Estimates, from a fitted model

Each compound, then its ML-estimated energy of formation [eV per atom]
CoSi3 = -0.19
Ag2CrCl5 = -1.02
I5Sb = -0.17
GdO = -3.13
Tl(AgTe)2 = -0.16
ClORb3 = -1.60
Ba5Ni3 = -0.04
Sc3Hg2I9Cl4 = -1.29
Na2H2SeO5 = -1.38
MnFe2Sn2 = -0.05
AsCd2 = -0.09
GaHg2SbCl4 = -0.87
O3Ge (Pm-3m, no. 221) = -0.97
Zr2Ga5 (P4/mbm, no. 127) = -0.57
GaAg2 = -0.05
SiTa2O7 = -3.04
PtWO5 = -1.44
Gd2Cu2O5 = -2.46
RuSe8Sr2Zr2 = -1.48
K3Os2I4NO5 = -1.15
Co2SO5 = -1.48
TiCo2P (Fm-3m, no. 225) = -0.80
Cs2SeF6 = -2.35
BaCe0.95La0.05O2.975 = -3.52
La5Sn3 = -0.79
P63/mmc TlAl2 = 0.10
Mn4P0.008N0.792 = -0.18
Ag5In6O6 = -0.91
I4NaRh = -0.64
Pr3Si2 = -0.75
Tl2FeSnS4 = -0.51
YbFeSi3O9 = -3.04